Task: estimate the ML-DFT-HSE06 result for KSr3Hf2Nb2O12 (space group P-4m2).
Answer: estimated band gap 0.00 eV

Q: What does ML-r2SCAN, quasi-harmonic to first order give for V3W3GeSi (space group Ia-3)?
A: The mean linear thermal expansion at 300 K by r2SCAN is 6.5 10⁻⁶/K.